Wherever a method is named below, the value is a machine-learned estimate of what it would give, not a calculation or measurement. Some random noise has been added.

For reference, the ML-estimated HSE06 association energy (energy cost of separating the pair) for neutral defects for the N-S pair (Nᵢ–Sᵢ) in diamond-cubic germanium (Fd3̄m, #227) is 2.2 eV.
The ML-estimated HSE06 number for the full dissociation energy (cost of separating the cluster into a vacancy and individual dopants, all neutral) of a single Mg3InV defect in diamond cubic Si (Fd$\bar{3}$m) is 6.61 eV.
For a system consisting of P on Ge's site next to interstitial Hf in diamond-cubic Ge (Fd-3m), the ML-estimated HSE06 pairing energy (isolated defects minus complex) for neutral pair from neutral constituents is 0.9 eV.
Here the binding energy Eb for neutral defects (energy released on pairing) for Se at a substitutional site paired with Hf at a substitutional site in diamond-cubic Ge is given by ML-estimated HSE06 as about 1.84 eV.
With the ML-estimated HSE06 functional, the interstitial detachment energy (cost of moving the added interstitial far from the cluster, all species neutral) for cobalt at an interstitial site bound to the dopant-decorated vacancy Sb3V in Ge works out to 2.57 eV.
